Output of a DFT surrogate for materials that may not exist (not calculations):

Ba2RhPtGa6 [Fm-3m]
functional: ML-r²SCAN
plasma frequency: 2.4 eV

TlScMo2O8 [P-3m1]
functional: ML-r²SCAN
hole mass: 3.1 m_e

NiAuGa2 [P4/mmm]
functional: ML-r2SCAN, quasi-harmonic to first order
mean linear thermal expansion at 300 K by r2SCAN: 20 10⁻⁶/K

In0.25Al0.6875Ga0.0625As/CdS on AlP(001)
functional: ML-HSE06+SOC
remark: this method failed a lab check
hole barrier from the first layer into the second: 1.2 eV

film of cubic Mg3P2(100) on cubic HoNiSb(110)
functional: ML-r2SCAN+rVV10 with HSE06 band edges
remark: 4f levels left out
valence offset (film less substrate): -1.5 eV

Zn3RhGaO6(11-20) surface [R3m]
functional: ML-r²SCAN
adsorption energy of CO by r2SCAN: -2.3 eV

strontium bismuth tantalum oxide [Cmc2_1], Mg_Bi
functional: an ML model of the study of a defect (r2SCAN, against HSE06's band edges)
remark: further charges may be stable
defect's formation energy in mid-gap, under the growth that favours it: 1.3 eV

MnZr2Te [R3m], (11-20) surface
functional: ML-r2SCAN+rVV10
surface energy: 1.3 J/m²

carborundum [P6_3mc], Mo_Si
functional: an ML model of the study of a defect (r2SCAN, against HSE06's band edges)
remark: further charges may be stable
defect's formation energy in mid-gap, under the growth that favours it: 3.8 eV

LaGa0.25In0.75O3/KNbO3 heterojunction grown on Ca0.5Pb0.5HfO3(001)
functional: an ML model of a dielectric-dependent hybrid+SOC
remark: this method failed a lab check
electron barrier from the first layer into the second: -2.1 eV

Ca4ScBi3S10 [Pnma], neutral S vacancy, S-rich
functional: ML-HSE06+D3
formation energy: 2.3 eV

Zr8OTa2 [C2/m], neutral Ta vacancy, Ta-rich
functional: ML-r²SCAN
formation energy: 2.3 eV

Y5PdLu4 [P4/mmm]
functional: ML-r²SCAN
formation energy: -0.1 eV per atom

LaCuSbO [P4/nmm]
functional: ML-r2SCAN+rVV10
shear modulus: 32 GPa

PuV4Cd2O13(100) surface [P2_1/c], from the bulk band edges
functional: ML-HSE06
ionization energy: 6.6 eV

ScBO3 [R-3c], Zr on Sc's site
functional: ML-r2SCAN with HSE06 band edges
remark: further charges may be stable
transition level above valence band (0/-1): 5.8 eV

Cd3Hf2O7 [Cmc2_1]
functional: ML-HSE06
electronic permittivity: 4.4

In0.1875Al0.8125N/Al0.375Ga0.625N on ZnO(0001)
functional: ML-HSE06+SOC
remark: this method failed a lab check
electron barrier from the first layer into the second: 0.0 eV

amorphous SiO2/HfO2 with an oxide layer of 50% P and 50% Zr
functional: ML-r²SCAN
remark: a learned potential made the glass; this method failed a lab check; the HfO2 is largely crystalline
threshold shift: -0.29 V

CaPtSe2 [P2_1/m], neutral Va_Se, at the Se-rich extreme
functional: ML-HSE06+D3
formation energy: 2.4 eV

Mg3Zr5Sc6Cu9 [P222]
functional: ML-r²SCAN
bulk modulus: 91 GPa

Cs2K2P3 [Cmcm]
functional: ML-r2SCAN+rVV10
formation energy: -0.5 eV per atom

ordered NaI0.2Cl0.8(10-17) surface [R-3m]
functional: ML-r²SCAN
surface energy: 0.2 J/m²

film of cubic Si(100) on cubic K2SnCl6(100)
functional: ML-r2SCAN+rVV10 with HSE06 band edges
valence offset (film less substrate): 2.8 eV

Fd-3m LaRu2(110) on P-1 CaGe2O5(10-1)
functional: ML-r2SCAN+rVV10
remark: this method failed a lab check
work of separation: 2.8 J/m²

PbSnO3/PbTiO3 on PbZr0.5Hf0.5O3(001)
functional: an ML model of a dielectric-dependent hybrid+SOC
remark: this method failed a lab check
hole barrier from the first layer into the second: -0.5 eV

GeB2S4 [P1], Va_Ge, at the chemical potential limit most favorable to the defect
functional: ML-r2SCAN with HSE06 band edges
remark: further charges may be stable
formation energy with Fermi level in mid gap: 0.2 eV

SrPtRhAl [R3m]
functional: ML-r²SCAN
estimated band gap: 0.0 eV

Fe(110) deposited on TiAl-terminated Ti3AlN(001) (antiperovskite type)
functional: ML-r2SCAN+rVV10
remark: this method failed a lab check
work of separation: 3.7 J/m²

SrCa2O3 [P-3m1], H_i
functional: an ML model of the study of a defect (r2SCAN, against HSE06's band edges)
remark: further charges may be stable
defect's formation energy in mid-gap, under the growth that favours it: 1.3 eV

a-SiO2/a-HfO2 (oxide layer: 75% Dy + 25% Lu)
functional: ML-r²SCAN
remark: a learned potential made the glass; this method failed a lab check; the HfO2 is largely crystalline
threshold shift: -0.35 V

Fr3P2Cl9(0001) surface [P-3m1]
functional: ML-r2SCAN+rVV10
ionization energy: 5.4 eV